{"compound": "amorphous ZrO2–Al2O3–TeO2 (80.9 mol% ZrO2, 12.4 mol% Al2O3, 6.7 mol% TeO2)", "method": "ML-DFT-r2SCAN", "remark": "a learned potential made the glass", "zero-frequency dielectric constant": 20.2}
{"compound": "Hf2W3Al", "space_group": "P-3m1", "system": "(01-14) surface", "method": "ML-DFT-r2SCAN", "surface formation energy [J/m^2]": 2.38}
{"compound": "Hg0.4375Mg0.5625Se/In0.375Al0.625P on GaAs(001)", "method": "ML-HSE06 + SOC", "remark": "this method failed a lab check", "electron barrier from the first layer into the second layer [eV]": 0.71}
{"compound": "PdGeS3", "space_group": "C2/m", "system": "Al at the Ge position", "method": "an ML model of the study of a defect (r²SCAN+rVV10, against HSE06's band edges)", "remark": "further charges may be stable", "defect formation energy E_f (E_F at midgap, most favorable chemical potentials) [eV]": 0.63}
{"compound": "NbIr on AlAs(001)", "method": "ML-r²SCAN with HSE06 band edges", "remark": "this method failed a lab check", "Φ_Bn [eV]": 0.78}
{"compound": "AgIrTiTe3", "space_group": "C2/m", "system": "(20-1) facet", "method": "ML-DFT-r2SCAN", "surface formation energy [J/m^2]": 0.22}
{"compound": "MgGaAt5", "space_group": "P-1", "method": "ML-r²SCAN+rVV10", "hole eff. mass [m0]": 1.09}
{"compound": "Cd(0001)/KBr(110) (rock salt structure)", "method": "ML-r²SCAN+rVV10 with HSE06 band edges", "Φ_Bn [eV]": 2.27}
{"compound": "amorphous Si90Na10 oxide", "method": "ML-DFT-r2SCAN", "remark": "a learned potential made the glass", "zero-frequency dielectric constant": 4.38}
{"compound": "Ba2AgAs", "space_group": "R-3m", "method": "ML-r²SCAN+rVV10", "average linear thermal expansion coefficient at 300 K [ppm/°C]": 16.4}
{"compound": "BaO2(001)/KYS2(0001), lattice match 4", "method": "ML-r²SCAN+rVV10", "remark": "this method failed a lab check", "work of separation per unit area [J/m^2]": 0.30}
{"compound": "Cu(111) on AlF3(11−20) (rhombohedral trifluoride structure)", "method": "ML-r²SCAN+rVV10 with HSE06 band edges", "Φ_Bn [eV]": 1.78}